Q: What does ML-DFT-r2SCAN give for the scandium chloride ScCl$_3$ in P$\bar{3}$1m (remark: without LO-TO splitting)?
A: The top zone-centre optical mode is 357 cm-1.

Task: estimate the ML-DFT-r2SCAN result for FeCoAg$_4$Bi$_2$O$_8$ (110) in P2.
Answer: IP 4.8 eV

Q: What does ML-r2SCAN+rVV10 with HSE06 band edges give for P63/mmc V2AlC(10-10) on P63/mmc InGaO3(0001) (remark: this method failed a lab check)?
A: The barrier height Φ$_{Bn}$ is -0.3 eV.

Task: estimate the ML-DFT-r2SCAN result for La6AgBi2 in P-62m.
Answer: predicted VBM–CBM gap 0.0 eV

Q: What does ML-r2SCAN+rVV10 give for the Cr–Ge exchange defect in CrGeO$_3$ in R$\bar{3}$ (charge: 0)?
A: The E$_f$ (close antisite pair) is 2.0 eV.

Q: What does ML-DFT-r2SCAN give for the Mo(Mg) alloy at 700 K?
A: The GB segregation free energy is -0.5 eV.

Q: What does ML-r2SCAN+rVV10 with HSE06 band edges give for Fm-3m NaF(100) on I-42d CuInS2(101)?
A: The valence band step from the substrate to the film is -3.7 eV.

Q: What does ML-DFT-r2SCAN give for the ytterbium silver fluoride YbAgF$_4$ in P4/mmm?
A: The ΔH$_f$ is -3.2 eV per atom.

Task: estimate the ML-r2SCAN+rVV10 with HSE06 band edges result for R-3m RbTmS2(0001) on I-42d ZnGeP2(100) (remark: 4f levels left out).
Answer: valence band step from the substrate to the film 0.7 eV

Q: What does ML-DFT-r2SCAN give for amorphous W-Sn-In-O (cation ratio W:Sn:In = 49:48:3) (remark: a learned potential made the glass)?
A: The ε$_s$ is 12.

Task: estimate the ML-DFT-r2SCAN result for HfIr$_2$Au$_2$ intermetallic in P4/mbm.
Answer: plasma frequency 3.5 eV

Q: What does ML-DFT-r2SCAN give for In$_6$Sn$_3$Mo$_2$WO$_{24}$ in Cc?
A: The static ε$_r$ is 29.